Values estimated by a neural network (not simulated directly).

| Formula | Space group | Theory | Electron effective mass [electron masses] |
|---|---|---|---|
| ordered SrSe<sub>0.5</sub>Te<sub>0.5</sub> | P-1 | ML-r2SCAN+rVV10 | 0.4 |
| Sr3HfV2O9 | C2 | ML-r2SCAN+U | 1.3 |
| CdMnAtIBr<sub>2</sub> | P312 | ML-r2SCAN+U+rVV10 | 0.3 |
| Ba2FeCu3O6F | Pmmm | ML-DFT-r2SCAN | 1.3 |
| Zr<sub>11</sub>ScLiO<sub>23</sub> | P1 | ML-DFT-r2SCAN | 7 |
| CuNbF8 | P21 | ML-r2SCAN+rVV10 | 9 |
| Fe3CrAl2(IrH4)6 | R3 | ML-r2SCAN+U | 2.1 |
| Hg<sub>4</sub>NiMgF<sub>12</sub> | P-31m | ML-DFT-r2SCAN | 0.4 |
| Sc<sub>3</sub>Ca<sub>4</sub>F<sub>17</sub> | P1 | ML-DFT-r2SCAN | 23 |
| Mn3VP6Te2Se24 | R3 | ML-r2SCAN+U | 3 |
| SnMnBa<sub>2</sub>S<sub>5</sub> | Cmc2<sub>1</sub> | ML-r2SCAN+rVV10 | 0.4 |
| InAuTe<sub>2</sub> | P2 | ML-r2SCAN+rVV10 | 0.3 |
| Ca2YNbO6 | C2/m | ML-DFT-r2SCAN | 1.0 |
| C<sub>14</sub>H<sub>14</sub>F<sub>2</sub>N<sub>2</sub>NiO<sub>10</sub>S<sub>2</sub> | P-1 | ML-r2SCAN+rVV10 | 9 |
| AuZn<sub>2</sub>Na<sub>3</sub>O<sub>3</sub> | P-62m | ML-r2SCAN+rVV10 | 0.5 |
| AuNa<sub>2</sub>PS<sub>4</sub> | Fmm2 | ML-DFT-r2SCAN | 0.5 |
| BiNb<sub>2</sub>S<sub>10</sub> | P2<sub>1</sub>2<sub>1</sub>2 | ML-r2SCAN+rVV10 | 1.5 |
| BeZnNi7Ag7Sb7Te23 | P1 | ML-r2SCAN+rVV10 | 1.1 |
| YLi<sub>3</sub>As<sub>2</sub> | P-3m1 | ML-DFT-r2SCAN | 0.3 |
| WMnCoO<sub>6</sub> | Cm | ML-r2SCAN+U | 3 |
| Ga<sub>2</sub>CaSiO<sub>6</sub> | C2/c | ML-DFT-r2SCAN | 0.4 |
| ZnAl<sub>3</sub>KF<sub>12</sub> | P-31c | ML-DFT-r2SCAN | 0.6 |
| Y<sub>4</sub>Cu<sub>4</sub>P<sub>2</sub>PdS<sub>14</sub> | P2<sub>1</sub>/c | ML-DFT-r2SCAN | 3 |
| Bi<sub>5</sub>V<sub>3</sub>Al<sub>2</sub>ScO<sub>18</sub> | R3 | ML-r2SCAN+U | 5 |
| NpBaLi<sub>2</sub>F<sub>8</sub> | C2 | ML-DFT-r2SCAN | 44 |
| Ba₂CeNbO₆ (barium cerium niobate) | C2/m | ML-r2SCAN+U | 0.8 |
| TiSc<sub>2</sub>SrS<sub>6</sub> | C2/m | ML-DFT-r2SCAN | 1.4 |
| Cs<sub>3</sub>O<sub>3</sub>Cl | I4cm | ML-DFT-r2SCAN | 6 |
| Ca<sub>4</sub>GeB<sub>2</sub>O<sub>8</sub> | Pmn2<sub>1</sub> | ML-DFT-r2SCAN | 1.3 |
| Ca10Mg5W3Mo2O30 | I4/m | ML-DFT-r2SCAN | 2.3 |
| NiWLi<sub>6</sub>As<sub>4</sub> | I222 | ML-r2SCAN+rVV10 | 1.0 |
| C<sub>5</sub>H<sub>13</sub>ClN<sub>2</sub>O<sub>2</sub> | P2<sub>1</sub> | ML-r2SCAN+rVV10 | 4 |